Surrogate-model predictions

surrogate r²SCAN+rVV10 predicts that Cu(001) on SiO2(110) (rutile structure) (remark: this method failed a lab check: a work of adhesion's change between two substrates) has an ideal work of separation of 0.93 J/m².
surrogate r²SCAN+rVV10 predicts that hexagonal CdSe(0001)B/hexagonal BN(0001) has an ideal work of separation of 0.28 J/m².
surrogate r²SCAN+rVV10 predicts that NdPt2(110)/SiC2N4(110) (remark: this method failed a lab check: work of separation) has an ideal work of separation of 1.02 J/m².
surrogate r²SCAN+rVV10 predicts that ThRh3(100)/TaSb2(20-1) has an ideal work of separation of 3.45 J/m².
surrogate r²SCAN+rVV10 gives Pd(100)/t-HfO2(001) (remark: this method failed a lab check: work of separation) an ideal work of separation of 1.3 J/m².
surrogate r²SCAN+rVV10 predicts that Pm-3m Sc3InN(110) on Fd-3m LaRh2(110) has an ideal work of separation of 3.06 J/m².
surrogate r²SCAN+rVV10 gives Pt(100)/CdO(100) (remark: this method failed a lab check: work of separation) an ideal work of separation of 1.66 J/m².
surrogate r²SCAN+rVV10 gives CuZn(110) on B2O3(01−11) (trigonal boria structure) (remark: this method failed a lab check: a work of adhesion's change between two substrates) an ideal work of separation of 0.28 J/m².